amorphous GeO2-ZnO-In2O3 (molar ratio 63.9:33:3.1) was studied in ML-r2SCAN meta-GGA (remark: a learned potential made the glass), where its static relative permittivity εr equals 9.6.
Within ML-r²SCAN+rVV10, P21/c Ba2TiO4(001) on P-3m1 Ge2Sb2Te5(0001) (remark: this method failed a lab check) is found to have a work per unit area to separate the interface into two free surfaces of 0.28 J/m^2.
Within ML-r2SCAN meta-GGA, a (100) slab of monoclinic SrCa3Rh [No. 6] is found to have an electron work function of 2.62 eV.
Substitutional antimony on the germanium site in orthorhombic BaGeO3 was studied in ML-HSE06 hybrid DFT (remark: further charges may be stable), where its (+1/0) donor level above the valence band equals 3.69 eV.
orthorhombic ScNbCo2Bi2 [No. 31] was studied in ML-r2SCAN meta-GGA, where its predicted band gap Eg equals 0.90 eV.
Within ML-r²SCAN+D3, amorphous Te70Ge23Ga7 (remark: a learned potential made the glass) is found to have a formation energy per atom (ΔEf) of 0.01 eV atom⁻¹.
orthorhombic NpSnTe2 [No. 31] was studied in ML-r²SCAN+rVV10, where its predicted band gap Eg equals 0.06 eV.
Within ML-r²SCAN with HSE06 band edges, a molybdenum contact on H-terminated diamond(110) (remark: this method failed a lab check) is found to have a Schottky barrier height for electrons of 4.78 eV.
tetragonal NiInSe2 [No. 122] was studied in ML-r2SCAN meta-GGA, where its plasma energy ħω_p equals 1.60 eV.
Within ML-r2SCAN meta-GGA, a (111) slab of cubic Ti3InO [No. 221] is found to have a surface energy of 1.51 J/m^2.
Within ML-r2SCAN meta-GGA, a dilute Mn dopant in hexagonal Ir [No. 194] is found to have an impurity solution energy relative to its pure element of -0.92 eV.
A dilute Au dopant in cubic Cr [No. 229] was studied in ML-r2SCAN meta-GGA, where its impurity solution energy relative to its pure element equals 1.01 eV.
HfMg5Cr3Pd15S11 [R3m] was studied in ML-r2SCAN meta-GGA (remark: without LO-TO splitting), where its highest-frequency Γ mode without LO–TO splitting equals 403 cm⁻¹.
Within ML-RPBE, a (10-1) slab of monoclinic Sb6Cu5In [No. 10] is found to have a ΔE_S (RPBE) of -0.05 eV.
amorphous SiO2/HfO2 with a mixed-oxide dipole layer (50% Sr, 50% Po, 10.9×10¹⁴ cations/cm²) was studied in ML-r2SCAN meta-GGA (remark: a learned potential made the glass; this method failed a lab check; the HfO2 is largely crystalline), where its ΔVth equals -1.078 V.
Within ML-HSE06 hybrid DFT, rhombohedral Mg4BC2N [No. 166] is found to have a predicted band gap Eg of 1.58 eV.